Estimated by a model fitted to DFT

ML-predicted r2SCAN+rVV10 run on InGaP2(100) (P-4m2) [zincblende (110)] on AlGaN2(100) (Pmc21) [wurtzite (11-20)] finished: separation work = 1.34 J/m²
ML-predicted r2SCAN+rVV10 run on YSe(100) (Fm-3m) on Zn(0001) (P63/mmc) finished: separation work = 1.17 J/m²
ML-predicted r2SCAN+rVV10 run on GdTaO4(001) (P2/c) on BeTe(110) (F-43m) finished: separation work = 1.06 J/m²
ML-predicted r2SCAN+rVV10 run on Mo5Ge3(110) (I4/mcm) on Ni3Si(110) (Pm-3m) finished: separation work = 4.83 J/m²
ML-predicted r2SCAN+rVV10 run on Sn(110) (I41/amd) on BaNiF6(11-20) (R-3m) (remark: this method failed a lab check: work of separation) finished: separation work = 1.57 J/m²
ML-predicted r2SCAN+rVV10 run on Cs(110) (Im-3m) on AgAlSe2(101) (I-42d) (remark: this method failed a lab check: work of separation) finished: separation work = 0.87 J/m²
ML-predicted r2SCAN+rVV10 run on SrPd2(111) (Fd-3m) on HfS2(0001) (P-3m1) (remark: this method failed a lab check: work of separation) finished: separation work = 1.31 J/m²
ML-predicted r2SCAN+rVV10 run on Ag3Sn(100) (Pmmn) on BiTaO4(100) (Pnna) (remark: this method failed a lab check: work of separation) finished: separation work = 0.96 J/m²
ML-predicted r2SCAN+rVV10 run on ZnTiO3(0001) (R-3) on SrO(100) (Fm-3m) finished: separation work = 1.25 J/m²
ML-predicted r2SCAN+rVV10 run on GeO2(10-11) (P3121) on SiO2(10-11) (P3221) finished: separation work = 3.53 J/m²
ML-predicted r2SCAN+rVV10 run on LaSb(100) (Fm-3m) on Bi2Ru2O7(100) (Fd-3m) finished: separation work = 1.71 J/m²
ML-predicted r2SCAN+rVV10 run on CuAu(101)/baddeleyite-structured ZrO2(−111) (remark: this method failed a lab check: a work of adhesion's change between two substrates) finished: ideal work of separation (W_sep) = 0.86 J/m²
ML-predicted r2SCAN+rVV10 run on Hf2S(0001) (P63/mmc) on NiSi(111) (Pnma) finished: separation work = 4.74 J/m²
ML-predicted r2SCAN+rVV10 run on Pm-3m ErMg(110) on I4/mmm Sr4As2O(001) (remark: this method failed a lab check: work of separation) finished: separation work = 0.9 J/m²
ML-predicted r2SCAN+rVV10 run on Li2Te(111) (Fm-3m) on CaGeN2(001) (I-42d) finished: separation work = 0.82 J/m²
ML-predicted r2SCAN+rVV10 run on NbRu(101) (P4/mmm) on Mo3Si(100) (Pm-3n) finished: separation work = 4.5 J/m²